Predictions of a model fitted to DFT for real and hypothetical materials:

Q: What does ML-r2SCAN meta-GGA give for Y$_{4}$Zr$_{2}$Ti$_{3}$Al$_{19}$ in P4/mmm, no. 123?
A: The bulk modulus B is 96 GPa.

Task: estimate the ML-r2SCAN meta-GGA result for the Li$_{3}$S$_{2}$(001) surface in P4mm, no. 99.
Answer: surface energy per unit area 0.31 J/m2

Q: What does ML-HSE06 hybrid DFT give for LaMg$_{7}$Ag$_{6}$Se$_{7}$F$_{26}$ in R3, no. 146?
A: The predicted E$_{g}$ is 0.00 eV.

Q: What does ML-r2SCAN meta-GGA give for LuHfIr6Te4 in P-3m1?
A: The unscreened plasma frequency is 3.30 eV.

Task: estimate the ML-r2SCAN+rVV10 result for P-4m2 AlInP2(100) [zincblende (110)] on F-43m ZnSe(110), fit 2 (remark: this method failed a lab check).
Answer: work of separation per unit area 1.65 J/m2

Task: estimate the ML-r2SCAN meta-GGA result for Mg$_{4}$Ta$_{3}$In$_{4}$Mo$_{3}$ in R-3, no. 148.
Answer: shear modulus μ 42.9 GPa

Q: What does ML-GW (G0W0@HSE06) give for Ho$_{2}$Te$_{3}$ in R-3m, no. 166 (remark: 4f levels left out)?
A: The predicted E$_{g}$ is 2.10 eV.

Task: estimate the ML-r2SCAN+rVV10 result for monolayer MoSe2 on Ir(111).
Answer: rigid work of separation 1.24 J/m2

Q: What does ML-r2SCAN meta-GGA give for Ta3HgC2S2 in R-3m?
A: The shear modulus μ is 35.5 GPa.

Q: What does ML-GGA-PBEsol give for MnAuSe$_{4}$ in P2/m, no. 10?
A: The predicted E$_{g}$ is 0.00 eV.

Q: What does ML-r2SCAN meta-GGA give for Li$_{3}$Zn$_{6}$Ga$_{6}$O$_{14}$F$_{5}$ in C2, no. 5?
A: The static dielectric constant κ is 8.9.

Task: estimate the ML-r2SCAN meta-GGA result for crystalline CuIr on HfO$_{2}$, with 2 O/nm² at the interface (remark: a learned potential made the glass; this method failed a lab check).
Answer: eWF 5.24 eV